Machine-learning estimates, not calculations

Immm RbO(013) on Fm-3m LiH(100) was studied in surrogate r²SCAN+rVV10, where its ideal work of separation (W$_{sep}$) equals 0.17 J/m2. I41md NbAs(001) on Pa-3 ZnSe2(110) was studied in surrogate r²SCAN+rVV10 (remark: this method failed a lab check: work of separation), where its ideal work of separation (W$_{sep}$) equals 2.89 J/m2. InI(010) (Cmcm) covered by GeTe(100) (Fm-3m) was studied in surrogate r²SCAN+rVV10, where its ideal work of separation (W$_{sep}$) equals 0.34 J/m2. a Ce(001) coating on Hf-terminated orthorhombic perovskite-type SrHfO$_3$(101) was studied in surrogate r²SCAN+rVV10 (remark: this method failed a lab check: a work of adhesion's change between two substrates), where its separation work equals 1.79 J/m2. Within surrogate r²SCAN+rVV10, P6/mmm ThIr5(0001) on P63/mmc Ti2InN(0001) is found to have an ideal work of separation (W$_{sep}$) of 6.68 J/m2. Within surrogate r²SCAN+rVV10, MoSi$_2$(110) (I4/mmm) covered by ZrN(100) (Fm-3m) is found to have an ideal work of separation (W$_{sep}$) of 2.41 J/m2. Within surrogate r²SCAN+rVV10, BaSnO$_3$(110) (Pm-3m) covered by Rb$_2$SnCl$_6$(110) (Fm-3m) is found to have an ideal work of separation (W$_{sep}$) of 0.37 J/m2. Pm-3m VIr3(111) on Cmc21 Si2N2O(110) was studied in surrogate r²SCAN+rVV10 (remark: this method failed a lab check: work of separation), where its ideal work of separation (W$_{sep}$) equals 2.61 J/m2. an AgMg(110) coating on rock salt-type ZrC(001) was studied in surrogate r²SCAN+rVV10 (remark: this method has passed no lab check, and failed one on pairs that react), where its separation work equals 1.57 J/m2. Within surrogate r²SCAN+rVV10, Ti$_5$Si$_3$(10-11) (P6$_3$/mcm) covered by Nb$_3$Sn(110) (Pm-3n) is found to have an ideal work of separation (W$_{sep}$) of 4.54 J/m2. Pbcn Mo2C(010) on Pm-3n Nb3Pt(110) was studied in surrogate r²SCAN+rVV10, where its ideal work of separation (W$_{sep}$) equals 5.23 J/m2. CsAu(110) (Pm-3m) covered by Mo$_2$C(101) (Pbcn) was studied in surrogate r²SCAN+rVV10 (remark: this method failed a lab check: work of separation), where its ideal work of separation (W$_{sep}$) equals 1.47 J/m2. Within surrogate r²SCAN+rVV10, CdSiAs$_2$(110) (I-42d) covered by Tc(10-10) (P6$_3$/mmc) (remark: this method failed a lab check: work of separation) is found to have an ideal work of separation (W$_{sep}$) of 2.66 J/m2. P-62m TaN(11-20) on I4/mmm SrGa4(112) was studied in surrogate r²SCAN+rVV10, where its ideal work of separation (W$_{sep}$) equals 1.6 J/m2. CdP$_2$(110) (Pna2$_1$) covered by MgGeP$_2$(100) (I-42d) was studied in surrogate r²SCAN+rVV10, where its ideal work of separation (W$_{sep}$) equals 0.8 J/m2. P63/mmc Pm(0001) on Cmc21 Si2N2O(100) was studied in surrogate r²SCAN+rVV10 (remark: this method failed a lab check: work of separation), where its ideal work of separation (W$_{sep}$) equals 3.17 J/m2. RuAl(111) (Pm-3m) covered by PdGe(101) (Pnma) was studied in surrogate r²SCAN+rVV10, where its ideal work of separation (W$_{sep}$) equals 4.17 J/m2. Within surrogate r²SCAN+rVV10, PbI$_2$(0001) (P6$_3$mc) covered by LaOF(101) (P4/nmm) is found to have an ideal work of separation (W$_{sep}$) of 0.23 J/m2. Within surrogate r²SCAN+rVV10, Ca$_2$SnO$_4$(010) (Pbam) covered by PbTi$_3$O$_7$(001) (P2$_1$/m) is found to have an ideal work of separation (W$_{sep}$) of 1.59 J/m2. Within surrogate r²SCAN+rVV10, Ta$_5$N$_6$(0001) (P6$_3$/mcm) covered by TiGa$_3$(001) (I4/mmm) is found to have an ideal work of separation (W$_{sep}$) of 2.53 J/m2. Within surrogate r²SCAN+rVV10, Ta$_2$N(11-2-1) (P-31m) covered by MnGa(001) (P4/mmm) is found to have an ideal work of separation (W$_{sep}$) of 4.01 J/m2. P63/mmc Zr(0001) on R-3m RbLaO2(10-14) was studied in surrogate r²SCAN+rVV10 (remark: this method failed a lab check: work of separation), where its ideal work of separation (W$_{sep}$) equals 1.19 J/m2. Within surrogate r²SCAN+rVV10, an Os(0001) coating on MnP-type NiGe(210) (remark: this method has passed no lab check, and failed one on pairs that react) is found to have a separation work of 3.37 J/m2. Within surrogate r²SCAN+rVV10, I-42d AgGaTe2(110) on P63/mmc AgAlO2(10-10) is found to have an ideal work of separation (W$_{sep}$) of 0.62 J/m2. Within surrogate r²SCAN+rVV10, Pm-3m MgPd(110) on P21/c As2Se3(010) (remark: this method failed a lab check: work of separation) is found to have an ideal work of separation (W$_{sep}$) of 1.04 J/m2. Within surrogate r²SCAN+rVV10, ZnSiN$_2$(120) (Pna2$_1$) covered by Pt$_2$B(0001) (P6$_3$/mmc) (remark: this method failed a lab check: work of separation) is found to have an ideal work of separation (W$_{sep}$) of 2.81 J/m2. TiO$_2$(112) (I4$_1$/amd) covered by Ta(100) (Im-3m) was studied in surrogate r²SCAN+rVV10 (remark: this method failed a lab check: work of separation), where its ideal work of separation (W$_{sep}$) equals 2.3 J/m2. Nd(0001) (P6$_3$/mmc) covered by AlB$_2$(10-11) (P6/mmm) was studied in surrogate r²SCAN+rVV10, where its ideal work of separation (W$_{sep}$) equals 2.81 J/m2. a Sn(100) coating on FeB-type ZrSi(111) was studied in surrogate r²SCAN+rVV10 (remark: this method has passed no lab check, and failed one on pairs that react), where its separation work equals 1.64 J/m2. Within surrogate r²SCAN+rVV10, ScTaO$_4$(11-1) (P2/c) covered by Pt$_2$Ge(10-11) (P-62m) (remark: this method failed a lab check: work of separation) is found to have an ideal work of separation (W$_{sep}$) of 1.12 J/m2. BaSi$_2$O$_5$(100) (Pnma) covered by MoSi$_2$(110) (I4/mmm) was studied in surrogate r²SCAN+rVV10 (remark: this method failed a lab check: work of separation), where its ideal work of separation (W$_{sep}$) equals 0.46 J/m2. Within surrogate r²SCAN+rVV10, KMgH$_3$(110) (Pm-3m) covered by CaSnO$_3$(010) (Pnma) is found to have an ideal work of separation (W$_{sep}$) of 1.59 J/m2.